{"compound": "Ga2OI4", "space_group": "Cmc21", "method": "ML-r²SCAN+U+rVV10", "compression modulus [GPa]": 14.7}